Sc₈GaIr₇F₄₈ (space group R-3, rhombohedral), Vac_F, growth conditions giving the lowest defect formation energy; ML-r²SCAN with HSE06 band edges (remark: further charges may be stable); defect formation energy at mid-gap: 2.80 eV
a-(Lu₂O₃)₀.₃₅₃(Al₂O₃)₀.₃₂₈(TeO₂)₀.₁₆₈(SiO₂)₀.₁₅₁; ML-DFT (r2SCAN) (remark: a learned potential made the glass); static k value: 11.6
a-(SiO₂)₀.₆(MgO)₀.₃₅(TiO₂)₀.₀₅; an ML model of a learned potential; density ρ: 2.49 g/cc
Li₃Co₃W₆O₁₆ (space group P2₁, monoclinic); ML-r²SCAN+U, with HSE06's ε∞; static dielectric constant ε0: 12.8
La₃Sm₃AlGaO₁₂ (space group P6₃/mmc, hexagonal); ML-GW (G₀W₀@r²SCAN) (remark: 4f levels left out); estimated energy band gap: 5.34 eV
YMgBe7 (space group R-3m); ML-DFT (r2SCAN); bulk modulus: 92 GPa
AgZn2FeS4 (space group I-42m); ML-r²SCAN+rVV10; G: 22.6 GPa
TaOs/a-Al₂O₃ stack, with 7 interfacial O atoms per nm²; ML-DFT (r2SCAN) (remark: a learned potential made the glass); unrelaxed work of separation: 2.18 J m⁻²
β-Al₀.₅In₀.₂₅Ga₁.₂₅O₃–β-(Al₀.₂₅Ga₀.₇₅)₂O₃ heterointerface on a (−201) β-Al₁.₅In₀.₂₅Ga₀.₂₅O₃ substrate; an ML model of a dielectric-dependent hybrid + SOC (remark: this method failed a lab check); valence band discontinuity ΔEv (positive if higher in β-Al₀.₅In₀.₂₅Ga₁.₂₅O₃): 0.23 eV
KTlSnSe5 (space group I4/mcm); ML-hybrid DFT (HSE06); estimated energy band gap: 1.20 eV
arsenopyrite-type iridium dinitride, Cuᵢ; an ML model of the study of a defect (r²SCAN, against HSE06's band edges) (remark: further charges may be stable); defect formation energy E_f (EF at midgap, most favorable chemical potentials): 6.71 eV
monolayer arsenene on Cu(111); ML-r²SCAN+rVV10 with HSE06 band edges (remark: this method failed a lab check); Schottky barrier height for electrons: 0.65 eV